Machine-learning estimates, not calculations

K(110)/fluorite-structured CaF₂(110) stack by ML-r²SCAN+rVV10 (remark: this method failed a lab check: a work of adhesion's change between two substrates) → separation work 0.39 J/m²